According to ML-r2SCAN, Sr4PuMg6Pt (space group Pnma, No. 62) has a spin polarisation of current of -9 %.
At the ML-r2SCAN level, Co4VPt3 (space group Immm, No. 71) shows a spin polarisation of current of 13 %.
According to ML-r2SCAN, NiAu3 (space group I4/mmm, No. 139) has a spin polarisation of current of 34 %.
According to ML-r2SCAN, LaFe4Bi2 (space group P42/mnm, No. 136) has a spin polarisation of current of 35 %.